Estimates, from a fitted model

compound | ML-estimated thermal conductivity [W/(m K)]
cubic YNiS (F-43m) is 12.5
Ba4S5 is 1.18
Ba<sub>2</sub>CaP<sub>2</sub> is 1.33
Gd<sub>0.98</sub>Sc<sub>0.02</sub>VO<sub>4</sub> is 8.0
LiCaBi is 2.63
Mg2Ge0.16Si0.84 is 4.27
HfZr<sub>4</sub>Sb<sub>12</sub> is 6.4
LiY<sub>0.72</sub>Lu<sub>0.28</sub>F<sub>4</sub> is 4.34
Ba3.996Eu0.004Al14O25 is 3.22
Rb<sub>3</sub>Li<sub>3</sub>CoAs<sub>2</sub>O<sub>7</sub> is 1.09
Mn<sub>2</sub>Se<sub>2</sub>O<sub>13</sub> is 3.32
RbEuPt<sub>2</sub>O<sub>6</sub> is 4.31
K3BrO4 is 1.20
GaSiSe<sub>3</sub> is 2.20
Tm<sub>2</sub>S<sub>0.8</sub>O<sub>2.2</sub> is 6.7
Sc<sub>2</sub>Si<sub>2</sub>S<sub>7</sub> is 2.91
NaTb(WO<sub>4</sub>)<sub>2</sub> is 2.64
Ru<sub>0.2325</sub>Nb<sub>0.6975</sub>O is 9.5
KEuO2 is 4.19
Al<sub>0.5</sub>In<sub>0.5</sub>As is 8.0
CuCr<sub>0.99</sub>Sn<sub>1.01</sub>Se<sub>4</sub> is 1.00
Eu5Al2Sb6 is 1.25
Sr<sub>2</sub>SnN<sub>2</sub> is 2.19
Zr<sub>5</sub>Pd<sub>0.3</sub>Pt<sub>2.7</sub>C<sub>0.3</sub> is 2.61
Ca0.01Mg0.02Mn0.776SiNi0.194O3 is 2.84
Mn<sub>2</sub>Ge<sub>3</sub> is 6.6
CdSnPAs is 4.52
Zr<sub>0.31</sub>Y<sub>0.69</sub>O<sub>1.926</sub> is 3.52
Cs<sub>3</sub>Bi<sub>2</sub>I<sub>6</sub>F<sub>3</sub> is 0.258
Ge<sub>0.8</sub>N<sub>0.2</sub> is 16.8
Ta<sub>0.15</sub>Zr<sub>0.85</sub>C<sub>0.99</sub> is 29.8
Si<sub>0.9</sub>Ge<sub>2.1</sub>Br<sub>3.71</sub>O<sub>0.22</sub> is 0.65